Surrogate-model predictions for possibly hypothetical materials (not simulated directly):

[ML-r²SCAN] Sc₄Zr₃O₁₂ (P1̄), (111) surface plane: IP = 6.73 eV
[ML-r²SCAN] Tl3OI (P63/mmc), (10-11) surface: IP = 4.90 eV
[ML-r2SCAN+U] BaV(BO3)2 (R-3), (11-20) surface: IP = 5.16 eV
[ML-r²SCAN] Cs₂SiAs₂ (Ibam), (130) surface plane: IP = 1.94 eV
[ML-r²SCAN] Cu₂Ti₅O₁₁ (P1̄), (011) surface plane: IP = 5.79 eV
[ML-r²SCAN] U₃O₈(OH)₂ (P1̄), (011) surface plane: IP = 7.72 eV
[ML-r2SCAN+rVV10] MgBiO₂Br (Cmcm), (310) surface plane: IP = 6.16 eV
[ML-r2SCAN+rVV10] Mo₃W₃S₈O₄ (Imm2), (112) surface plane: IP = 5.24 eV
[ML-r²SCAN] CrZr3N6 (Cmc21), (110) surface: IP = 5.21 eV
[ML-r²SCAN] Li₂CdSiTe₂S₂ (P2), (111̄) surface plane: IP = 5.62 eV
[ML-r²SCAN] TlCaSnTaO₆ (F4̄3m), (110) surface plane: IP = 5.88 eV
[ML-r²SCAN] K₃Sr₂Ca₂Bi₃H₂₀ (Cmmm), (001) surface plane: IP = 4.64 eV
[ML-r2SCAN+rVV10] BaSbAsO₄ (Pbam), (111) surface plane: IP = 5.20 eV
[ML-r²SCAN] YFeO₃ (C2/m), (001) surface plane: IP = 5.00 eV
[ML-r²SCAN] TeO3 (I41/amd), (001) surface: IP = 8.27 eV
[ML-r²SCAN] Tl2Nb4O11 (C2/c), (110) surface: IP = 6.51 eV
[ML-r2SCAN+rVV10] CdBe₄TeS₄ (I4̄), (110) surface plane: IP = 6.27 eV
[ML-r2SCAN+rVV10] LiHfCuGeSe₄ (Pnma), (001) surface plane: IP = 5.14 eV
[ML-r²SCAN] CaNb₂Se(As₄Se₁₃)(As₂Se₇) (P2₁3), (111) surface plane: IP = 5.52 eV
[ML-r²SCAN] K₂RbAgPb₂O₆ (Cm), (010) surface plane: IP = 4.20 eV
[ML-r2SCAN+rVV10] BaAg₂S₂ (Pnma), (210) surface plane: IP = 4.62 eV
[ML-r²SCAN] NaMg₂GaTe₄ (I4̄2m), (102) surface plane: IP = 5.51 eV
[ML-r²SCAN] MgSn₄Sb₆Te₂₀ (P1̄), (100) surface plane: IP = 4.96 eV
[ML-r²SCAN] HfOS (R3m), (112̄0) surface plane: IP = 6.22 eV